## kagome CoSn(10-10) with a fcc Pt(100) overlayer
ML-r2SCAN+rVV10 results
contact potential: 1.47 eV